Machine-learning estimates, not calculations

{"formula": "monoclinic ZrO2", "sg": "P21/c", "case": "interstitial Co next to interstitial Na", "xc": "estimated HSE06", "remark": "shallow levels aren't counted", "E(+3/+2) - E_VBM [eV]": 2.46}
{"formula": "carbon (C)", "sg": "No. 227", "case": "nitrogen–tellurium complex (N_C–Te_C)", "xc": "surrogate HSE06", "complex binding energy (isolated defects minus complex) for N_C• + Te_C•• ⇌ (N_C-Te_C)••• [eV]": -1.69}
{"formula": "bixbyite indium(III) oxide", "case": "interstitial strontium (Sr_i) diffusion, q=+2", "xc": "estimated HSE06", "migration barrier [eV]": 1.73}
{"formula": "aluminum nitride (AlN)", "case": "carbon–strontium complex (C_N–Sr_Al)", "xc": "ML-predicted HSE06", "complex binding energy (isolated defects minus complex) for C_N••• + Sr_Al• ⇌ (C_N-Sr_Al)•••• [eV]": 3.62}
{"formula": "zinc blende aluminum arsenide", "sg": "F-43m, #216", "case": "complex of Br substituting for As and Sc substituting for Al", "xc": "ML-HSE06", "complex binding energy (isolated defects minus complex) for Br_As× + Sc_Al× ⇌ (Br_As-Sc_Al)× [eV]": 0.46}
{"formula": "tungstenite (tungsten disulphide)", "sg": "No. 194", "case": "nitrogen–copper complex (N_S–Cu_i)", "xc": "ML-predicted HSE06", "complex binding energy (isolated defects minus complex) for N_S′ + Cu_i• ⇌ (N_S-Cu_i)× [eV]": 1.25}
{"formula": "hexagonal lanthana", "sg": "No. 164", "case": "sulfur–cobalt complex (S_O–Co_i)", "xc": "estimated HSE06", "remark": "shallow levels aren't counted", "E(+7/+5) - E_VBM [eV]": 0.93}
{"formula": "h-boron nitride", "sg": "No. 194", "case": "carbon–fluorine complex (C_N–F_i)", "xc": "estimated HSE06", "complex binding energy (isolated defects minus complex) for C_N′ + F_i′ ⇌ (C_N-F_i)′′ [eV]": -0.87}
{"formula": "rhombohedral yttrium oxyfluoride", "case": "interstitial gold (Au_i) diffusion, q=-1", "xc": "ML-estimated r2SCAN", "migration barrier [eV]": 1.4}
{"formula": "hafnon (hafnium orthosilicate)", "case": "magnesium–phosphorus complex (Mg_Si–P_Si)", "xc": "estimated HSE06", "complex binding energy (isolated defects minus complex) for E_F = E_v + E_g/2 [eV]": 0.73}
{"formula": "IGZO (InGaZnO4)", "sg": "No. 10", "case": "barium–fluorine complex (Ba_Zn–F_i), alloy in an ordered configuration", "xc": "estimated HSE06", "complex binding energy (isolated defects minus complex) for Ba_Zn× + F_i′ ⇌ (Ba_Zn-F_i)′ [eV]": 0.73}
{"formula": "LaAlO3", "sg": "R-3c", "case": "Cr migration by the interstitial mechanism, rhombohedral, charge +3", "xc": "ML-HSE06", "migration barrier [eV]": 2.08}
{"formula": "alpha-aluminum oxide", "sg": "No. 167", "case": "germanium–molybdenum complex (Ge_Al–Mo_Al)", "xc": "ML-predicted HSE06", "remark": "shallow levels aren't counted", "E(−1/−2) - E_VBM [eV]": 6.6}
{"formula": "α-quartz silicon dioxide", "case": "tin–potassium complex (Sn_Si–K_i)", "xc": "ML-predicted HSE06", "complex binding energy (isolated defects minus complex) for Sn_Si× + K_i• ⇌ (Sn_Si-K_i)• [eV]": 0.22}
{"formula": "gallium(III) nitride (GaN)", "case": "lithium–vacancy complex (Li_Ga–V_Ga)", "xc": "ML-predicted HSE06", "remark": "shallow levels aren't counted", "E(−1/−2) - E_VBM [eV]": 1.89}
{"formula": "silicon (Si)", "case": "silver–potassium complex (Ag_Si–K_i)", "xc": "ML-predicted HSE06", "complex binding energy (isolated defects minus complex) for Ag_Si′′ + K_i• ⇌ (Ag_Si-K_i)′ [eV]": 1.15}